# Values estimated by a neural network for materials that may not exist (not simulated directly)

## 78ZnO·22Al2O3 glass
ML-r²SCAN results
remark: a learned potential made the glass
DC dielectric constant: 10.6

## 82La2O3·18Lu2O3 glass
ML-r²SCAN results
remark: a learned potential made the glass
DC dielectric constant: 24.4

## 61.9ZnO·27.6MgO·5.5In2O3·5Ga2O3 glass
ML-r²SCAN results
remark: a learned potential made the glass
DC dielectric constant: 11.9

## Zr0.82B0.18O1.342N0.379 glass
ML-r²SCAN results
remark: a learned potential made the glass
DC dielectric constant: 23.2